Estimated by a model fitted to DFT

* brookite-structured TiO₂(001) covered by Al(001): ML-r²SCAN+rVV10 (remark: this method failed a lab check: a work of adhesion's change between two substrates) work of separation W_sep 1.3 J m-2